## (0001) Zr3C surface [R-3c]
an ML model of the study of adsorption in HSE06 (starting from r2SCAN's structures) results
adsorption energy E_ads of H at the HSE06 level: -1.40 eV

## (001) KCr(PO4)F surface [P-1]
an ML model of the study of adsorption in HSE06 (starting from r2SCAN's structures) results
adsorption energy E_ads of H at the HSE06 level: -0.93 eV

## Ba5P10Pd18W12 [C2], (20-3) surface
an ML model of the study of adsorption in HSE06 (starting from r2SCAN's structures) results
adsorption energy E_ads of S at the HSE06 level: -2.19 eV

## (001) VPt2Al3 surface [P21/m]
ML-BEEF-vdW, on RPBE's structures results
BEEF-vdW hydrogen adsorption energy E_ads: -0.23 eV

## (332) WPt4 surface [I4/m]
ML-RPBE results
E_ads(H) from RPBE: -0.41 eV

## (100) LaVO4 surface [I41/amd]
an ML model of the study of adsorption in HSE06 (starting from r2SCAN's structures) results
adsorption energy E_ads of H at the HSE06 level: 0.14 eV

## Ba3MgSn3 [Pmmn], (100) surface
ML-RPBE results
E_ads(S) from RPBE: -2.13 eV

## In3AlN4 [Cm], (010) surface
an ML model of the study of adsorption in HSE06 (starting from r2SCAN's structures) results
E_ads of CO (HSE06): -1.17 eV